| formula | space group | theory | result |
|---|---|---|---|
| CsS | #166 | ML-hybrid DFT (HSE06) | electronic permittivity 3.1 |
| Mg2(PO4)Br | #33 | ML-hybrid DFT (HSE06) | electronic permittivity 2.7 |
| Al4As2Se3 | Cc | ML-r²SCAN and HSE06 | electronic permittivity 6.3 |
| Sm2MgS4 | #227 | ML-hybrid DFT (HSE06) | electronic permittivity 4.9 |
| LiCdAlF6 | #11 | ML-r²SCAN and r²SCAN+rVV10 | electronic permittivity 2.2 |
| CsRbNi(CN)4 | #2 | ML-hybrid DFT (HSE06) | electronic permittivity 2.4 |
| Li2HgSiTe4 | #121 | ML-DFT (r2SCAN) | electronic permittivity 7.5 |
| Cs2NaMn2Cr2C13N13 | #216 | ML-DFT (r2SCAN) | electronic permittivity 3.1 |
| Hg3Zn8SnTe12 | P1 | ML-DFT (r2SCAN) | electronic permittivity by r2SCAN 10 |
| Sr2Ce3O8 | #12 | ML-PBE0 | electronic permittivity 3.8 |
| C14H10N2O | #4 | ML-DFT (r2SCAN) | electronic permittivity by r2SCAN 3.1 |
| Mn2P2O7 | #14 | ML-HSE06, on the structure from r²SCAN+U | electronic permittivity 2.8 |
| BaSr4LuHO6 | P1 | ML-DFT (r2SCAN) | electronic permittivity by r2SCAN 3.7 |
| LiYO2 | #14 | ML-DFT (r2SCAN) | electronic permittivity by r2SCAN 3.4 |
| CaGa4Cu6S8 | #5 | ML-DFT (r2SCAN) | electronic permittivity 8 |
| C8H16N4O2 | #14 | ML-DFT (r2SCAN) | electronic permittivity by r2SCAN 2.5 |
| Zn2GeO4 | #121 | ML-hybrid DFT (HSE06) | electronic permittivity 3.2 |
| BaCaGdNbO6 | #16 | ML-PBE0 | electronic permittivity 4.0 |
| BiGaSe3 | Ama2 | ML-r²SCAN and r²SCAN+rVV10 | electronic permittivity 8 |
| Ti2Cr2S3O3 | #39 | ML-r²SCAN+U and HSE06 | electronic permittivity 9 |
| BaCoOSe | #63 | ML-hybrid DFT (HSE06) | electronic permittivity 5.3 |
| AlGaP2 | #26 | ML-DFT (r2SCAN) | electronic permittivity by r2SCAN 8 |
| K3Ni2O4 | #63 | ML-hybrid DFT (HSE06) | electronic permittivity 3.5 |
| GeSeS | #2 | ML-DFT (r2SCAN) | electronic permittivity by r2SCAN 5.4 |